Ba3La(BO3)3 (R-3); ML-r2SCAN; static k value 13
PbCO3 (Pnma), H in an interstitial position (H_i), at the allowed chemical potentials that minimize its formation energy; ML-r2SCAN with HSE06 band edges (remark: further charges may be stable); E_form (EF at midgap) 0.9 eV
Sr2Pd3Mg3 (Immm); ML-r2SCAN+rVV10; plasma frequency 4.2 eV
CaZr(BO3)2 (R-3); ML-r2SCAN, quasi-harmonic to first order; mean linear thermal expansion coefficient at 300 K from r2SCAN 6 ppm/K
CsYCdS3 (Cmcm); ML-r2SCAN+rVV10, without spin-orbit coupling, averaged at 300 K, over all directions; average hole effective mass 1.2 m_e
KNa2NdS3 (Pnma), (100) surface, from the bulk band edges; ML-r2SCAN+U (remark: 4f levels left out); ionization potential (IP) 4.1 eV
Sr2VNpO6 (Fm-3m); ML-r2SCAN+U; predicted E_gap 0.5 eV
K4SiO4 (I-4), (110) surface; ML-r2SCAN; ionization potential (IP) 3.0 eV
film of WS2(0001) on Cu2ZnSnS4(001); ML-r2SCAN+rVV10 (remark: this method failed a lab check); work of separation (WoS) 0.5 J m⁻²
Mn2CoRh (Imm2); ML-r2SCAN; modulus of rigidity (G) 77 GPa
IrNi3Si2 (Imma); ML-r2SCAN; bulk modulus 239 GPa
film of ferroelectric orthorhombic HfO2(110) on BaSiF6(10-10); ML-r2SCAN+rVV10 (remark: this method failed a lab check); work of separation (WoS) 0.9 J m⁻²
B0.6Al0.35W0.05O1.57 glass; ML-r2SCAN+rVV10 (remark: a learned potential made the glass); formation energy per atom -2.7 eV atom⁻¹
TlNa2MnF8 (P2/m); ML-HSE06; predicted E_gap 3.5 eV
LaBeGaO4 (I-42d); ML-HSE06; predicted E_gap 5.3 eV
Na3V5O14 (P31m); ML-r2SCAN; hole effective mass mp* 4 m_e